None of the values below was calculated or measured; each is a machine-learned estimate of what the named method would yield. Some random noise has been added.

For the Ga(010)/VN(110) stack with 4.2e14 atoms/cm² of sulfur between the layers (remark: this method has passed no lab check, and failed one on pairs that react), the work of separation (relaxed separated slabs minus the joined interface, per unit area, with the impurity on its preferred side) at the ML-r2SCAN+rVV10 level of theory is 1.8 J/m^2.
ML-HSE | Hf on Ge's site next to interstitial Cl in alpha-quartz GeO2 (P3121) | pairing energy (neutral pair from neutral constituents, positive if bound) | 1.11 eV
In this work, the total neutral-cluster binding energy for a complex of one vacancy and one Te and two Be on adjoining lattice sites in α-germanium at the ML-HSE level is 4.0 eV.
What does ML-HSE give for the binding energy (positive if they attract) (between neutral defects) of Ni on Ge's site next to interstitial Al in zinc-blende SiGe (F-43m, an ordered alloy)? 2.4 eV.
For the Zn3V complex in silicon-I with the platinum interstitial attached, the ML-HSE trapping energy (energy released when the neutral cluster binds one more neutral interstitial) is about 2.7 eV.
The best-site segregation energy that ML-r²SCAN assigns to boron at an interstitial site placed at the Ni2P (relaxed from COD 1537576)-on-Ge(001) interface (remark: an idealized interface) is about -2.81 eV.
What does ML-r2SCAN+rVV10 give for the relaxed work of separation (cost per unit area of detaching the film, with the impurity on the more favourable face) of In(101) in contact with ZrC(001) across an interface containing 10.9 atoms of nitrogen per square nanometre (remark: this method has passed no lab check, and failed one on pairs that react)? 0.9 J/m^2.
At the ML-r²SCAN level, the interfacial dopant segregation energy for oxygen at an interstitial site in the interfacial region of WB/Si(110) (remark: an idealized interface) is about -0.1 eV.
